Task: estimate the ML model of a dielectric-dependent hybrid + SOC result for β-Al0.25In0.25Ga1.5O3/β-Al0.5Ga1.5O3 on β-AlGaO3(−201) (remark: this method failed a lab check).
Answer: hole barrier from the first layer into the second 0.22 eV

Q: What does ML-DFT-r2SCAN give for Mo<sub>2</sub>Zn<sub>3</sub>N<sub>4</sub> (P3m1)?
A: The energy of formation is -0.31 eV/atom.

Q: What does ML-DFT-r2SCAN give for La2CoFeMg4 (Amm2)?
A: The predicted band gap is 0.00 eV.

Task: estimate the ML-r2SCAN+rVV10 on a learned potential's paths result for migration of the Pt interstitial in GaPt<sub>2</sub>Te<sub>2</sub> (P6<sub>3</sub>/mmc) (path: the easiest).
Answer: migration barrier 1.17 eV

Task: estimate the ML-DFT-r2SCAN result for the Mo<sub>9</sub>Pd<sub>2</sub>Tm<sub>3</sub>(123) surface (Immm).
Answer: surface energy 2.28 J/m2

Task: estimate the ML-r2SCAN+rVV10 result for SnGa<sub>2</sub>O<sub>3</sub> (P2<sub>1</sub>).
Answer: predicted band gap 0.00 eV

Q: What does ML-r2SCAN+rVV10 give for N<sub>3</sub>H<sub>6</sub>KO<sub>7</sub>P (P2<sub>1</sub>2<sub>1</sub>2<sub>1</sub>)?
A: The mean electron mass is 18.1 m_e.

Q: What does ML-r2SCAN with HSE06 band edges give for Ba substituting for Cs in Nb<sub>3</sub>CsO<sub>8</sub> (Cmcm) (remark: further charges may be stable)?
A: The transition level above valence band (+1/0) is 3.95 eV.

Task: estimate the ML-DFT-r2SCAN result for a pair of Ca_Sr and Sr_Ca antisite defects in Sr<sub>6</sub>CaZrB<sub>6</sub>O<sub>18</sub> (R-3) (charge: 0).
Answer: energy to exchange two nearby atoms 0.37 eV

Task: estimate the ML-DFT-r2SCAN result for LaTlTe<sub>2</sub> (R-3m).
Answer: energy of formation -1.34 eV/atom

Task: estimate the ML-DFT-r2SCAN result for the (10-10) surface of Ba3HfIr2O9 (P63/mmc).
Answer: adsorption energy of F by r2SCAN -1.37 eV

Q: What does ML-DFT-r2SCAN give for ZnNbNa<sub>2</sub>RbF<sub>10</sub> (P2<sub>1</sub>/c)?
A: The energy of formation is -3.18 eV/atom.

Task: estimate the ML-r2SCAN+rVV10 result for a-Se-Te-Ag (24 at.% Te and 9 at.% Ag, balance Se) (remark: a learned potential made the glass).
Answer: formation energy 0.09 eV/atom

Q: What does ML-r2SCAN+rVV10 give for the Pnma Pd<sub>3</sub>B(001)/P-6m2 NbN(10-11) interface (remark: this method failed a lab check)?
A: The work of separation is 3.84 J/m².

Q: What does ML-DFT-PBEsol give for CrTi<sub>15</sub>C<sub>8</sub> (R3m)?
A: The energy of formation is -0.61 eV/atom.

Q: What does ML-DFT-r2SCAN give for Mg<sub>8</sub>LaCa<sub>3</sub>Sr<sub>8</sub> (Pmmm)?
A: The shear modulus is 11.3 GPa.